{"compound": "cubic LaTi₂", "space_group": "Fd3̄m, no. 227", "system": "neutral missing titanium atom (v_{Ti}), Ti-rich conditions", "method": "ML-r²SCAN", "formation energy [eV]": 1.23}
{"compound": "ZrIrAs", "space_group": "Pnma", "system": "neutral Zr vacancy, Zr-rich", "method": "ML-r²SCAN", "formation energy [eV]": 2.95}
{"compound": "orthorhombic InLaPt", "space_group": "Pnma, no. 62", "system": "neutral missing platinum atom (v_{Pt}), Pt-rich conditions", "method": "ML-r²SCAN", "formation energy [eV]": 2.57}
{"compound": "tetragonal tin disulfide (SnS₂)", "space_group": "I4̄2d, no. 122", "system": "neutral missing sulfur atom (v_{S}), S-rich conditions", "method": "ML-r2SCAN+rVV10", "formation energy [eV]": 1.18}
{"compound": "BaHg", "space_group": "Pm-3m", "system": "neutral Ba vacancy, Ba-rich", "method": "ML-r²SCAN", "formation energy [eV]": 2.01}
{"compound": "cubic Ca₆GeO₈", "space_group": "Fm3̄m, no. 225", "system": "neutral missing calcium atom (v_{Ca}), Ca-rich conditions", "method": "ML-r²SCAN", "formation energy [eV]": 9.17}
{"compound": "Na4SiS4", "space_group": "P-421c", "system": "neutral S vacancy, S-rich", "method": "ML-r2SCAN+rVV10", "formation energy [eV]": 3.30}
{"compound": "monoclinic Sn₆Ta₅", "space_group": "P2₁/m, no. 11", "system": "neutral missing tin atom (v_{Sn}), Sn-rich conditions", "method": "ML-r²SCAN", "formation energy [eV]": 1.11}
{"compound": "trigonal IO₆PdRb", "space_group": "P312, no. 149", "system": "neutral missing oxygen atom (v_{O}), O-rich conditions", "method": "ML-r²SCAN", "formation energy [eV]": 1.53}
{"compound": "Mg7Nb18O36", "space_group": "P-3m1", "system": "neutral O vacancy, O-rich", "method": "ML-r²SCAN", "formation energy [eV]": 5.35}
{"compound": "triclinic Fe₃Sn₄V₃", "space_group": "P1, no. 1", "system": "neutral missing tin atom (Va_{Sn}), Sn-rich conditions", "method": "ML-r²SCAN", "formation energy [eV]": 1.56}
{"compound": "orthorhombic CrN₆Zr₃", "space_group": "Cmc2₁, no. 36", "system": "neutral missing nitrogen atom (v_{N}), N-rich conditions", "method": "ML-r²SCAN", "formation energy [eV]": 1.56}
{"compound": "monoclinic AlBi₃O₁₁Sb₂", "space_group": "Pc, no. 7", "system": "neutral missing aluminum atom (v_{Al}), Al-rich conditions", "method": "ML-r2SCAN+rVV10", "formation energy [eV]": 11.63}
{"compound": "Ac2Ti2O7", "space_group": "Fd-3m", "system": "neutral O vacancy, O-rich", "method": "ML-r²SCAN", "formation energy [eV]": 5.74}
{"compound": "YSbO4", "space_group": "C2/c", "system": "neutral O vacancy, O-rich", "method": "ML-r²SCAN", "formation energy [eV]": 3.26}
{"compound": "Sr2CaNbO6", "space_group": "P21/c", "system": "neutral O vacancy, O-rich", "method": "ML-r²SCAN", "formation energy [eV]": -0.16}
{"compound": "CaNi2O3", "space_group": "Cmc21", "system": "neutral O vacancy, O-rich", "method": "ML-r²SCAN", "formation energy [eV]": 3.89}
{"compound": "rhombohedral Al₃SbSe₃", "space_group": "R3m, no. 160", "system": "neutral missing aluminum atom (v_{Al}), Al-rich conditions", "method": "ML-r2SCAN+rVV10", "formation energy [eV]": 2.24}
{"compound": "monoclinic MoNi₃O₆", "space_group": "P2₁/c, no. 14", "system": "neutral missing oxygen atom (v_{O}), O-rich conditions", "method": "ML-r²SCAN", "formation energy [eV]": 3.69}
{"compound": "orthorhombic FeGe₃Tc₂", "space_group": "Cmmm, no. 65", "system": "neutral missing germanium atom (v_{Ge}), Ge-rich conditions", "method": "ML-r²SCAN", "formation energy [eV]": 1.99}
{"compound": "Nb2Co5ZnB2", "space_group": "P4/mbm", "system": "neutral Zn vacancy, Zn-rich", "method": "ML-r²SCAN", "formation energy [eV]": 2.21}
{"compound": "Mg10Fe5WSe4O30", "space_group": "P-1", "system": "neutral O vacancy, O-rich", "method": "ML-r2SCAN+U", "formation energy [eV]": 2.09}
{"compound": "beta-FNa₂O₃P", "system": "neutral missing sodium atom (v_{Na}), Na-rich conditions", "method": "ML-r²SCAN", "formation energy [eV]": 5.40}
{"compound": "Ba4Y2Cu6O13", "space_group": "Fmmm", "system": "neutral Y vacancy, Y-rich", "method": "ML-r²SCAN", "formation energy [eV]": 11.57}